# ML estimates

We ran ML-DFT-r2SCAN on a (10-10)-oriented Li2 Pt1 S3 surface (#162) and found that its VBM depth below vacuum is 5.12 eV. When a (100)-oriented Cd1 Pd1 S6 Zn3 surface (#4) is calculated with ML-DFT-r2SCAN, the VBM depth below vacuum is 5.87 eV. When the (01-12) surface of CrGe2AsS2O2 (R-3) is calculated with ML-DFT-r2SCAN, the VBM depth below vacuum is 5.57 eV. When the (101) surface of RbGdTiO4 (P-421m) is calculated with ML-DFT-r2SCAN, the VBM depth below vacuum is 4.57 eV. When a (001)-oriented Al1 Na5 O4 surface (#61) is calculated with ML-DFT-r2SCAN, the VBM depth below vacuum is 3.31 eV. We ran ML-r²SCAN+rVV10 on the (001) surface of Ba2HgS3 (Pnma) and found that its VBM depth below vacuum is 4.61 eV. When a (100)-oriented Cd1 Rh2 S2 Sn1 Te2 surface (#5) is calculated with ML-r²SCAN+rVV10, the VBM depth below vacuum is 4.85 eV. When a (01-15)-oriented Sb1 Se3 Tl3 surface (#160) is calculated with ML-r²SCAN+rVV10, the VBM depth below vacuum is 4.72 eV. We ran ML-DFT-r2SCAN on the (001) surface of CaGa4SiN6 (P21) and found that its VBM depth below vacuum is 4.54 eV. We ran ML-DFT-r2SCAN on the (01-12) surface of K5ICl4 (R-3m) and found that its VBM depth below vacuum is 5.07 eV. We ran ML-DFT-r2SCAN on a (0001)-oriented Mo2 O9 Pb3 surface (#166) and found that its VBM depth below vacuum is 6.26 eV. We ran ML-r²SCAN+rVV10 on a (103)-oriented Ac2 Cu1 O4 surface (#139) and found that its VBM depth below vacuum is 5.03 eV. When a (112)-oriented La2 N2 Se2 Zr1 surface (#139) is calculated with ML-DFT-r2SCAN, the VBM depth below vacuum is 4.20 eV. We ran ML-DFT-r2SCAN on a (1-10)-oriented As2 Cs1 H2 O8 Sc1 surface (#2) and found that its VBM depth below vacuum is 6.75 eV. We ran ML-r²SCAN+rVV10 on a (102)-oriented C10H13ClN2O4 surface (#4) and found that its VBM depth below vacuum is 5.84 eV. When the (110) surface of ZnSnP2 (I-42d) is calculated with ML-DFT-r2SCAN, the VBM depth below vacuum is 5.42 eV. We ran ML-DFT-r2SCAN on a (331)-oriented Al1 Cl4 Li1 surface (#65) and found that its VBM depth below vacuum is 8.08 eV. When the (102) surface of Rb3KLi2La2F12 (P4/nmm) is calculated with ML-DFT-r2SCAN, the VBM depth below vacuum is 7.00 eV. When a (001)-oriented Ag1 Sc1 Se3 Zn1 surface (#4) is calculated with ML-r²SCAN+rVV10, the VBM depth below vacuum is 6.00 eV. When a (112)-oriented ordered In1.5Al0.5O3 surface (#14) is calculated with ML-DFT-r2SCAN, the VBM depth below vacuum is 6.60 eV. When a (010)-oriented Mo2 O11 Sb2 surface (#2) is calculated with ML-r²SCAN+U, the VBM depth below vacuum is 8.65 eV. We ran ML-DFT-r2SCAN on a (0001)-oriented Li1 O3 P1 surface (#148) and found that its VBM depth below vacuum is 6.43 eV. When a (02-21)-oriented Gd1 In3 O6 surface (#148) is calculated with ML-DFT-r2SCAN, the VBM depth below vacuum is 5.46 eV. We ran ML-DFT-r2SCAN on the (110) surface of LaY3Ag4O8 (I41/amd) and found that its VBM depth below vacuum is 4.99 eV.